These calculated values have been blurred a little, so none is exact

Within approximate HSE06, Zn replacing an Al atom paired with the Al vacancy in sapphire (Al2O3) (remark: Zn_Al–v_Al can rearrange into a lower defect) is found to have a -1/-2 level relative to the VBM of 2.22 eV. Within approximate HSE06, a complex of carbon on the boron site and carbon in place of one boron atom in cubic BN is found to have a +1/0 level, VBM-referenced of 4.77 eV. Within approximate HSE06, a Na atom occupying a Sn site next to a H atom at an interstitial site in α-SnO in P4/nmm (remark: at or just beyond a band edge in HSE06) is found to have an energy of the 0/-2 transition above the valence band top of 0.86 eV. The Zr_Al-V_N complex in wurtzite AlN was studied in approximate HSE06 (remark: Zr_Al–v_N(+4) may not be converged; at or just beyond a band edge in HSE06), where its transition level above valence band (+4/+3) equals -0.58 eV.